Output of a DFT surrogate (not calculations)

K6MgO4 (P63mc); ML-DFT (r2SCAN); bulk elastic modulus: 39.0 GPa